# Neural-network predictions for materials that may not exist

Compound	Theory	Result
tetragonal Rb2HgO2(001)/monoclinic In2Ge2O7(110)	ML-r²SCAN+rVV10 with HSE06 band edges	hole barrier from Rb2HgO2 into In2Ge2O7 2.70 eV
hexagonal AgCoO2(10-10)/Ga2SbP(001) (P-4m2) [zincblende (100)]	ML-r²SCAN+rVV10 with HSE06 band edges	hole barrier from AgCoO2 into Ga2SbP -1.77 eV
rhombohedral NaNO3(0001)/trirutile ZnSb2O6(100)	ML-r²SCAN+rVV10 with HSE06 band edges	hole barrier from NaNO3 into ZnSb2O6 0.91 eV
cubic Ge(111)/hexagonal ZnO(10-10)	ML-r²SCAN+rVV10 with HSE06 band edges	hole barrier from Ge into ZnO 2.49 eV
orthorhombic RuGa2(111)/tetragonal ZnP2(001)	ML-r²SCAN+rVV10 with HSE06 band edges	hole barrier from RuGa2 into ZnP2 1.45 eV
orthorhombic Bi2SiO5(100)/TiO2(112) (I4_1/amd)	ML-r²SCAN+rVV10 with HSE06 band edges	hole barrier from Bi2SiO5 into TiO2 0.05 eV
Pnma CaTiO3(100) on P21/c TaON(100)	ML-r²SCAN+rVV10 with HSE06 band edges	hole barrier from CaTiO3 into TaON -1.40 eV
cubic GeTe(100)/monoclinic AlNbO4(20-1)	ML-r²SCAN+rVV10 with HSE06 band edges	hole barrier from GeTe into AlNbO4 2.83 eV